ML estimates for materials that may not exist (not calculations):

crystal; symmetry; functional; remark; result
RbHoS2(10-14)/BeSe(100) heterojunction; -; ML-r2SCAN+rVV10 with HSE06 band edges; 4f levels left out; valence band lineup (RbHoS2 measured from BeSe) -0.95 eV
LiAg2SbTe3Se; P1; ML-HSE06; -; estimated Eg 0.84 eV